The following values are all machine-learning estimates of the named functional's results, rather than calculations or measurements. Some random noise has been added.

Next is a substitutional Br atom and Sr on a host lattice site in adjacent positions in the germanium lattice, where surrogate HSE06 puts the defect binding energy (pair and separate parts all uncharged, positive means bound) at about 3.4 eV.
Note on the Li_i defect adjacent to substitutional Sn on the Ge site in SiGe, ordered as zinc blende (the real alloy is random) (remark: all defects neutral): defect-pair binding energy with surrogate HSE06 is about 0.5 eV.
The surrogate r2SCAN+rVV10 prediction for the impurity-modified work of separation of the Au(111)/Ta2Si(112) (CuAl2 structure) junction incorporating B at an areal density of 13.7 nm^-2 (remark: this method has passed no lab check, and failed one on pairs that react) is 2.33 J/m².
What does surrogate r2SCAN give for the work of separation (relaxed, with the impurity staying on whichever surface gives the lower energy) of Mo(110) on Mo-ended cubic perovskite-type SrMoO3(001) with 12.7 Cl atoms per square nanometre trapped beneath the film (remark: not checked against measurements)? about 1.40 J/m2.
Surrogate r2SCAN puts the segregation energy (negative when the best interface site is more stable than a site inside the semiconductor) for interstitial Mn at the interface that Ge(110) forms with WSi2 (remark: an idealized interface) at -3.11 eV.
